Learned estimates of DFT results for materials that may not exist.

| Compound | Symmetry | Theory | Predicted bandgap energy [eV] |
|---|---|---|---|
| Sb2Ga4O8(C2O4) | No. 1 | ML-r2SCAN+rVV10 | 2.05 |
| CoYO3 | Pnma | ML-TASK | 0.96 |